crystal, symmetry, system, method, remark, CBM depth below vacuum [eV]
rock-salt thulium nitride, -, "(110) face, from the bulk band edges", ML-r2SCAN, 4f levels left out, 2.90
BaVO2(PO4), "I4122, No. 98", "(110) face, from the bulk band edges", ML-HSE06, -, 4.19
Be2VHg2S3O4, "P-1, No. 2", "(001) face, from the bulk band edges", ML-HSE06, -, 4.33
Mn3(AsO4)2, P21/c, "(10-1) surface, from the bulk band edges", ML-HSE06, -, 4.14
C24H24O2S6, "P-1, No. 2", "(110) face, from the bulk band edges", ML-HSE06, -, 3.07
Mg2TeO, "R-3m, No. 166", "(10-17) face, from the bulk band edges", ML-HSE06, -, 3.09
KF4, "C2/c, No. 15", "(310) face, from the bulk band edges", ML-r²SCAN+U+rVV10, -, 5.93
MgP2, "Pna21, No. 33", "(010) face, from the bulk band edges", ML-HSE06, -, 3.03
SrHf(PO4)2, "C2/m, No. 12", "(101) face, from the bulk band edges", ML-HSE06, -, 2.05
GdV3O9, "C2/m, No. 12", "(100) face, from the bulk band edges", ML-r2SCAN, -, 5.72
MnY2S4, Fd-3m, "(110) surface, from the bulk band edges", ML-HSE06, -, 3.86
ZnP2 (zinc diphosphide), "Pna21, No. 33", "(110) face, from the bulk band edges", ML-r2SCAN, -, 3.47
C10H14N2O8P2Zn2, "P21/c, No. 14", "(11-3) face, from the bulk band edges", ML-r2SCAN, -, 3.31
LaVO2(SeO3)2, "Aem2, No. 39", "(110) face, from the bulk band edges", ML-HSE06, -, 4.95
O14H8CuN5, C2/c, "(110) surface, from the bulk band edges", ML-HSE06, -, 4.84
Cu2CoSiS4, "Pmn21, No. 31", "(110) face, from the bulk band edges", ML-r2SCAN, -, 4.37
Bi2MgSe4, "C2/m, No. 12", "(001) face, from the bulk band edges", ML-r²SCAN+rVV10, -, 4.38
MgHg3S4, "P-43m, No. 215", "(110) face, from the bulk band edges", ML-HSE06, -, 5.23
NiMnO3, "R-3, No. 148", "(01-12) face, from the bulk band edges", ML-r²SCAN+U, -, 4.39
Ca2InVO6, "P21/c, No. 14", "(001) face, from the bulk band edges", ML-HSE06, -, 2.91
Mn2NCl, "Pna21, No. 33", "(001) face, from the bulk band edges", ML-HSE06, -, 3.26
AgInSSe, Cc, "(110) surface, from the bulk band edges", ML-HSE06, -, 4.92
RbBaZrNbO6, "P4/nmm, No. 129", "(001) face, from the bulk band edges", ML-HSE06, -, 1.52
Rb2AgVS4, "Fddd, No. 70", "(010) face, from the bulk band edges", ML-HSE06, -, 3.41
Rb3Tm3Se4S2, "R-3m, No. 166", "(10-11) face, from the bulk band edges", ML-HSE06, 4f levels left out, 2.09
AgPS, Pnma, "(100) surface, from the bulk band edges", ML-HSE06, -, 4.09
Sr2MgWO6 (strontium magnesium tungstate), "Fm-3m, No. 225", "(100) face, from the bulk band edges", ML-r2SCAN, -, 1.62
K6NiCl8, "Fm-3m, No. 225", "(100) face, from the bulk band edges", ML-HSE06, -, 1.83
CrIr(AsO4)2, "P21/m, No. 11", "(010) face, from the bulk band edges", ML-HSE06, -, 5.21
C4H7N3O2, P21/c, "(111) surface, from the bulk band edges", ML-r²SCAN+rVV10, -, 2.33
Ag7GeSb7Se15, P-1, "(001) surface, from the bulk band edges", ML-HSE06, -, 4.19